Estimates for ideal, clean interfaces

We ran estimated r²SCAN+rVV10 on Ag (100) (Fm-3m) on TaNi<sub>2</sub> (110) (I4/mmm) and found that its work of separation is 2.88 J/m^2.
We ran estimated r²SCAN+rVV10 on Zr<sub>3</sub>AlN (001) (Cmcm) on YSi (001) (Cmcm) and found that its work of separation is 2.13 J/m^2.
We ran estimated r²SCAN+rVV10 on Nb<sub>3</sub>B<sub>2</sub> (100) (P4/mbm) on YZn (100) (Pm-3m) and found that its work of separation is 3.29 J/m^2.
When a RuAl (110)/SiO<sub>2</sub> (0001) (quartz structure) stack is calculated with estimated r²SCAN+rVV10 (remark: this method failed a lab check: a work of adhesion's change between two substrates), the work of separation is 0.32 J/m^2.
We ran estimated r²SCAN+rVV10 on SnSe (010) (Cmcm) on GaSb (100) (F-43m) and found that its work of separation is 0.51 J/m^2.
When Pm-3n Nb3Au(100) on P-421c Pd4Se(001) is calculated with estimated r²SCAN+rVV10, the work of separation is 4.92 J/m^2.
We ran estimated r²SCAN+rVV10 on VNi<sub>3</sub> (112) (I4/mmm) on ScRh<sub>3</sub> (110) (Pm-3m) and found that its work of separation is 4.45 J/m^2.
When I-4 Zr3Te(110) on I4/mcm Hf2Ge(211) is calculated with estimated r²SCAN+rVV10, the work of separation is 3.64 J/m^2.